Surrogate-model predictions

AlN(11-20) [P6_3mc]/KAgO(110) [I4/mmm] was studied in estimated r²SCAN+rVV10, where its ideal work of separation (W_sep) equals 1.19 J/m2.
Within estimated r²SCAN+rVV10, PdGe(111) [Pnma]/MgCu2(110) [Fd-3m] is found to have an ideal work of separation (W_sep) of 2.69 J/m2.
TaB2(10-11) [P6/mmm]/ErSb(100) [Fm-3m] was studied in estimated r²SCAN+rVV10, where its ideal work of separation (W_sep) equals 1.73 J/m2.
Within estimated r²SCAN+rVV10, TiTc(100) [Pm-3m]/CaCrO4(110) [I4_1/amd] (remark: this method failed a lab check: work of separation) is found to have an ideal work of separation (W_sep) of 2.31 J/m2.
Within estimated r²SCAN+rVV10, Ru5Si3(100) [Pbam]/YSi2(103) [I4_1/amd] is found to have an ideal work of separation (W_sep) of 4.09 J/m2.
YSi(010) [Cmcm]/Sn(101) [I4_1/amd] was studied in estimated r²SCAN+rVV10, where its ideal work of separation (W_sep) equals 1.67 J/m2.
the K-ended KMgF3(001) (cubic perovskite type)/Pt(001) interface was studied in estimated r²SCAN+rVV10 (remark: this method failed a lab check: a work of adhesion's change between two substrates), where its separation work equals 0.43 J/m2.
TiAl3(001) [I4/mmm]/Rb2Se(110) [Fm-3m] was studied in estimated r²SCAN+rVV10 (remark: this method failed a lab check: work of separation), where its ideal work of separation (W_sep) equals 0.75 J/m2.
Ir(100) [Fm-3m]/TaP(001) [I4_1md] was studied in estimated r²SCAN+rVV10, where its ideal work of separation (W_sep) equals 6.27 J/m2.
P42/mnm MgF2(100) on Fm-3m BaSe(100) was studied in estimated r²SCAN+rVV10, where its ideal work of separation (W_sep) equals 0.56 J/m2.
Within estimated r²SCAN+rVV10, Ti2InN(0001) [P6_3/mmc]/CsCl(100) [Pm-3m] (remark: this method failed a lab check: work of separation) is found to have an ideal work of separation (W_sep) of 0.87 J/m2.
KPrO2(10-14) [R-3m]/Bi2TeO6(010) [Cmce] was studied in estimated r²SCAN+rVV10, where its ideal work of separation (W_sep) equals 1.54 J/m2.
Within estimated r²SCAN+rVV10, NbN(10-10) [P-6m2]/MgAg(111) [Pm-3m] is found to have an ideal work of separation (W_sep) of 1.71 J/m2.
ThNi2(10-10) [P6/mmm]/ZrMo2O8(001) [C2/c] was studied in estimated r²SCAN+rVV10 (remark: this method failed a lab check: work of separation), where its ideal work of separation (W_sep) equals 2.81 J/m2.
P-3m1 NiTe2(0001) on P63/mmc YSF(0001) was studied in estimated r²SCAN+rVV10 (remark: this method failed a lab check: work of separation), where its ideal work of separation (W_sep) equals 0.29 J/m2.
NdCd(110) [Pm-3m]/BaZrO3(110) [Pm-3m] was studied in estimated r²SCAN+rVV10 (remark: this method failed a lab check: work of separation), where its ideal work of separation (W_sep) equals 1.29 J/m2.
Pm-3m TiRu(110) on Imm2 Cu2GeTe3(121) was studied in estimated r²SCAN+rVV10, where its ideal work of separation (W_sep) equals 2.49 J/m2.
Pt(100) [Fm-3m]/LaSn3(111) [Pm-3m] was studied in estimated r²SCAN+rVV10, where its ideal work of separation (W_sep) equals 3.75 J/m2.
ZnSiN2(010) [Pna2_1]/CdSe(10-10) [P6_3mc] was studied in estimated r²SCAN+rVV10, where its ideal work of separation (W_sep) equals 0.69 J/m2.
PtGe2(110) [Pnnm]/Nb2Se(001) [C2/m] was studied in estimated r²SCAN+rVV10, where its ideal work of separation (W_sep) equals 1.11 J/m2.
CoGa(110) [Pm-3m]/Ti3AlC(100) [Pm-3m] was studied in estimated r²SCAN+rVV10, where its ideal work of separation (W_sep) equals 3.55 J/m2.
Within estimated r²SCAN+rVV10, Hf5Ge3(10-10) [P6_3/mcm]/Ca(110) [Fm-3m] is found to have an ideal work of separation (W_sep) of 1.81 J/m2.
SrTl(100) [Pm-3m]/TlErS2(0001) [R-3m] was studied in estimated r²SCAN+rVV10 (remark: this method failed a lab check: work of separation), where its ideal work of separation (W_sep) equals 1.01 J/m2.
Within estimated r²SCAN+rVV10, Sn(100) [I4_1/amd]/Ca3VN3(001) [Cmcm] (remark: this method failed a lab check: work of separation) is found to have an ideal work of separation (W_sep) of 1.24 J/m2.